Within ML-HSE06 with spin–orbit coupling, a Si$_{0.75}$Ge$_{0.25}$/GaAs heterostructure, pseudomorphic on Si$_{0.5}$Ge$_{0.5}$(001) (remark: this method failed a lab check) is found to have a hole barrier from the first layer into the second of -0.13 eV.
Within ML-HSE06 with spin–orbit coupling, an Al$_{0.75}$Ga$_{0.25}$P/In$_{0.1875}$Al$_{0.25}$Ga$_{0.5625}$As$_{0.4375}$P$_{0.5625}$ heterostructure, pseudomorphic on In$_{0.9375}$Ga$_{0.0625}$P(001) (remark: this method failed a lab check) is found to have a hole barrier from the first layer into the second of -0.31 eV.